Estimates, from a fitted model

For each compound: ML-estimated band gap [eV]; ML-estimated formation enthalpy [eV/atom]; ML-estimated shear modulus [GPa]; ML-estimated high-frequency permittivity; ML-estimated dielectric constant
NaPbCO3F (P-6m2), 4.45, -1.9, 19.5, 3.18, 24
barium europium gallium nitride Ba9Eu3Ga4N12, 1.14, -0.9, 32.0, 6.9, 23
Li3Na(SO4)2, 8.03, -2.1, 24.0, 2.27, 6.0
Cl6Cs2InRb, 4.88, -2.0, 7.9, 2.62, 6.8
In4SnO7 (Pc), 2.96, -1.8, 49.4, 4.68, 20
Ba2HgP2, 1.01, -0.9, 21.4, 9.2, 19
strontium calcium ruthenium oxide Sr0.17Ca0.83RuO3, 0.40, -2.1, 70, 8.4, 20
lithium bismuth fluoride Li3Bi2F9, 5.13, -2.7, 28.7, 2.76, 17